compound & space group & system & method & remark & result \\
\hline
Sr$_{0.5}$Pb$_{0.5}$ZrO$_{3}$/BaSnO$_{3}$ (substrate: Ba$_{0.5}$Pb$_{0.5}$HfO$_{3}$(001)) & - & - & an ML model of a dielectric-dependent hybrid + SOC & this method failed a lab check & conduction band discontinuity ΔE$_{c}$ (positive if higher in the second layer) -2.66 eV \\
amorphous Ge$_{0.53}$Sc$_{0.47}$O$_{1.513}$N$_{0.168}$ & - & - & ML-r²SCAN & a learned potential made the glass & per-atom formation energy -2.58 eV per atom \\
tetragonal Hg$_{5}$Ge$_{2}$Se$_{6}$S$_{4}$ & I4/mmm, #139 & - & ML-r²SCAN & - & ion-clamped dielectric constant 8.1 \\
hexagonal SnCuLu & P6$_{3}$mc, #186 & (0001) surface plane & an ML model of the study of adsorption in HSE06 (starting from r²SCAN's structures) & - & energy of adsorption of OH from the Heyd–Scuseria–Ernzerhof (HSE06) functional -2.59 eV \\
amorphous Ga$_{9}$Ge$_{36}$Sb$_{22}$Se$_{33}$ (at.%) & - & - & ML-r²SCAN+rVV10 & a learned potential made the glass & Young modulus 39.5 GPa \\
LaGa3O6 & R3 & (10-14) surface & ML-r²SCAN & - & ionization energy 6.24 eV \\
rhombohedral In$_{2}$Hg$_{3}$Te$_{6}$ & R3, #146 & - & ML-r²SCAN+rVV10 & - & rigidity modulus 13.1 GPa \\
amorphous As69La31 oxide & - & - & ML-r²SCAN & a learned potential made the glass & per-atom formation energy -2.40 eV per atom \\
CoGa7Si8O28 & P1 & (100) surface, from the bulk band edges & ML-HSE & - & ionization energy 9.36 eV \\
amorphous In61Hf30Zr9 oxide & - & - & ML-r²SCAN+rVV10 & a learned potential made the glass & density ρ 7.54 g cm⁻³ \\
NaZnSnP15 & F-43m & - & ML-r²SCAN & - & compression modulus 41.1 GPa \\
tetragonal ZnSr$_{2}$S$_{2}$F$_{2}$ & P$\bar{4}$m2, #115 & T = 300 K & ML-r²SCAN & - & κ$_{lat}$ without phonon-isotope scattering 4.6 W/mK \\
cubic PaGdBa$_{2}$O$_{6}$ & Fm$\bar{3}$m, #225 & - & ML-r²SCAN & - & hole effective mass m$_{h}$* 1.30 m_e \\
amorphous Al0.5P0.5O1.45N0.36 on 4H-SiC & - & - & ML-r²SCAN with hybrid band edges & a learned potential made the glass; this method failed a lab check & conduction band discontinuity ΔE$_{c}$ (positive if higher in the insulator) 2.45 eV \\
amorphous SiO2/HfO2 with an oxide layer of W & - & - & ML-r²SCAN & a learned potential made the glass; this method failed a lab check; the HfO2 is largely crystalline & ΔV$_{th}$ -0.222 V \\
NaBi(IO3)4 & P21/c & - & ML-r²SCAN+rVV10 & - & hole effective mass m$_{h}$* 4.3 m_e \\
trigonal Ti$_{2}$S$_{3}$ & P$\bar{3}$m1, #164 & - & ML-optB86b-vdW & - & ΔE$_{f}$ -1.54 eV per atom \\
Ba$_{0.5}$Sr$_{0.5}$ZrO$_{3}$/Ba$_{0.5}$Sr$_{0.5}$Hf$_{0.25}$Ti$_{0.75}$O$_{3}$ (substrate: BaSnO$_{3}$(001)) & - & - & an ML model of a dielectric-dependent hybrid + SOC & this method failed a lab check & conduction band discontinuity ΔE$_{c}$ (positive if higher in the second layer) -1.54 eV \\
amorphous (In$_{2}$O$_{3}$)$_{0.504}$(WO$_{3}$)$_{0.256}$(GeO$_{2}$)$_{0.241}$ & - & - & ML-r²SCAN+rVV10 & a learned potential made the glass & Young modulus 88 GPa \\
amorphous Si10Ge9Sb8Te48S25 & - & - & ML-HSE & a learned potential made the glass & predicted energy gap excluding band tails 1.68 eV \\
monoclinic NbTiAgO$_{5}$ & P2$_{1}$/c, #14 & - & ML-HSE & - & predicted energy band gap 3.45 eV \\
orthorhombic BaCu$_{2}$Se$_{2}$(101) grown on tetragonal SrMoO$_{4}$(001) & - & - & ML-r²SCAN+rVV10 with HSE06 band edges & - & valence band discontinuity ΔE$_{v}$ (positive if higher in the film) 4.03 eV \\
Y2Mn3AlFeRh15 & P-3m1 & - & ML-r²SCAN & - & intraband plasma frequency 2.95 eV \\
Co on amorphous SiO2 & - & - & ML-r²SCAN & a learned potential made the glass & unrelaxed W$_{ad}$ 0.99 J m⁻² \\
monoclinic ordered Ba$_{0.4}$Sr$_{0.6}$O & C2/m, #12 & native Ba interstitial (Ba$_{\mathrm{i}}$), under the most favorable growth conditions for the defect & ML-r²SCAN with HSE06 band edges & further charges may be stable & formation energy for E$_{F}$ in the middle of the band gap 3.44 eV \\
crystalline RuZr gate electrode on a-Al$_{2}$O$_{3}$, with 4.5 O/nm² at the interface & - & - & ML-r²SCAN & a learned potential made the glass & unrelaxed W$_{ad}$ 3.21 J m⁻² \\
RbNdTe2 & R-3m & - & ML-r²SCAN+rVV10 & - & electron effective mass m* 0.49 m_e \\
orthorhombic V$_{2}$Cu$_{2}$Te$_{7}$ & Fdd2, #43 & neutral Te vacancy defect (Va$_{\mathrm{Te}}$), Te-rich regime & ML-r²SCAN & - & E$_{form}$ 1.15 eV \\
KNbO$_{3}$/BiInO$_{3}$ (substrate: PrScO$_{3}$(001)) & - & - & an ML model of a dielectric-dependent hybrid + SOC & this method failed a lab check & valence band discontinuity ΔE$_{v}$ (positive if higher in the first layer) -0.55 eV \\
monoclinic ordered Cs$_{0.5}$K$_{0.5}$C$_{2}$N$_{3}$ & C2/c, #15 & - & ML-r²SCAN & - & orientation-averaged linear expansion coefficient α(300 K) 31.8 10⁻⁶/K \\
amorphous Si$_{59}$C$_{41}$ (1.911 g/cm3) & - & - & ML-r²SCAN+rVV10 & a learned potential made the glass & energy of formation ΔE$_{f}$ 0.41 eV per atom \\
amorphous (SiO$_{2}$)$_{0.758}$(Li$_{2}$O)$_{0.199}$(B$_{2}$O$_{3}$)$_{0.043}$ & - & - & ML-r²SCAN+rVV10 & a learned potential made the glass & Young modulus 63 GPa \\